Output of a DFT surrogate:

Vac_Ag migration in AgMg2InTe4 in I-42m (ion charge: 1, path: the easiest) was studied in ML-HSE06 on a learned potential's paths, where its activation barrier for hopping equals 1.2 eV.